orthorhombic TiLa₂Se₅(100) surface (Pnma, no. 62), from the bulk band edges | ML-r2SCAN meta-GGA | IP 4.84 eV